Surrogate-model predictions (not first-principles results)

HAuSb [No. 187] / ML-PBEsol + SOC / resistivity ρ at 300 K: 22.2 μΩ-cm
Y4Si3 [I-43d], (110) surface / ML-r2SCAN / work function φ: 3.12 eV
Li4CdZnSn2S8 [No. 111], lithium vacancy diffusion, ion charge: 1, path: the easiest / ML-r²SCAN on a learned potential's paths / activation energy for migration: 0.78 eV
Ba2La2Nb6NO6 [No. 63] / ML-r2SCAN / B0: 134 GPa
RbY3Si8 [No. 225] / ML-r2SCAN / plasma energy ħω_p: 3.22 eV
Ag (111) (Fm-3m)/SrTiO3 (100) (Pm-3m) / ML-r²SCAN+rVV10 with HSE06 band edges (remark: this method failed a lab check) / Schottky barrier Φn: 0.24 eV
Im-3m Fe(110) on F-43m ZnSe(111)A / ML-r²SCAN+rVV10 (remark: this method failed a lab check) / work of separation: 1.77 J/m2
β-Ga1.75Al0.25O3/β-Al0.75In0.5Ga0.75O3 interface grown on β-Al0.5Ga1.5O3(010) / an ML model of a dielectric-dependent hybrid + SOC (remark: this method failed a lab check) / barrier height for electrons going from the first layer to the second layer: -0.36 eV
Lu(OH)2F [No. 31] / ML-HSE06+D3 / predicted electronic band gap: 6.76 eV
PaN (110) (Fm-3m)/BaTiO3 (11-20) (R3m) / ML-r²SCAN+rVV10 with HSE06 band edges (remark: this method failed a lab check) / Schottky barrier Φn: 0.27 eV
LaY13Co2Au2 [No. 10] / ML-r2SCAN / formation energy from the elements: -0.19 eV per atom
ZnO (10-10) contacted by IrSi / ML-r2SCAN / interfacial energy per unit area (γ_int): 1.11 J/m2